Surrogate-model predictions

ML-HSE predicts that the Ni interstitial complexed with the vanadium interstitial in theta-alumina (remark: shallow levels aren't counted) has a (1+/0) level relative to the valence band maximum of 5.1 eV. estimated HSE06 gives a single W atom replacing Hf and the Ca-on-Hf substitution on neighbouring sites in Hf0.5Zr0.5O2 in hafnia's polar orthorhombic form, with Hf and Zr in alternate (001) planes (remark: shallow levels aren't counted) a transition level for 0/-1 relative to the VBM of 3.43 eV. estimated HSE06 predicts that Cd on the In sublattice directly beside the Ca_In substitutional defect in bixbyite In2O3 (Ia-3) (remark: shallow levels aren't counted) has a transition level for -1/-2 relative to the VBM of 1.41 eV. ML-HSE06 predicts that a defect pair of a substitutional phosphorus atom and interstitial vanadium in C (Fd-3m) (remark: shallow levels aren't counted) has a (2+/+) charge transition level above the VBM of 2.18 eV. ML-HSE06 gives Ge on C's site next to a vacancy of C in 4H-SiC (P63mc) (remark: shallow levels aren't counted) a thermodynamic -1/-2 level above the valence band of 2.73 eV. ML-estimated HSE06 gives an extra, interstitial Cu atom next to a N_i interstitial in monoclinic HfO2 (P21/c) (remark: shallow levels aren't counted) a transition level above valence band (+4/+3) of 1.49 eV. ML-estimated HSE06 predicts that Ba on Mo's site next to Na on Mo's site in bulk 2H-MoS2 (remark: shallow levels aren't counted) has a 0/-1 charge-state transition energy above the VBM of 0.27 eV. ML-estimated HSE06 gives tantalum substituting for gallium beside aluminum in place of one gallium atom in beta-Ga2O3 (C2/m) (remark: shallow levels aren't counted) a ε(+2/+1) − E_V of 3.33 eV. ML-predicted HSE06 predicts that P at a site normally held by N paired with a single Ba atom replacing Si at nearest-neighbour distance in β-Si3N4 (remark: shallow levels aren't counted) has a +1/0 ionization level above the VBM of 1.46 eV. estimated HSE06 predicts that As on O's site next to Sn on Si's site in α-quartz SiO2 (P3221) (remark: shallow levels aren't counted) has a transition level above valence band (+4/+3) of 0.56 eV. ML-predicted HSE06 gives a Ga atom occupying a Ge site paired with Ga at a Ge site in tetragonal GeO2 (remark: shallow levels aren't counted) a thermodynamic -1/-2 level above the valence band of 0.9 eV. ML-estimated HSE06 gives S occupying one O site directly beside interstitial C in cubic Y2O3 (remark: shallow levels aren't counted) a location of ε(+6/+4) above the valence band edge of 0.53 eV.